Machine-learning estimates, not calculations

| Crystal | Method | Remark | Work of interfacial separation per unit area [J m-2] |
|---|---|---|---|
| lanthanum gallate (010) (orthorhombic perovskite structure)/thallium(0001) interface | ML-r²SCAN+rVV10 | this method failed a lab check: a work of adhesion's change between two substrates | 1.33 |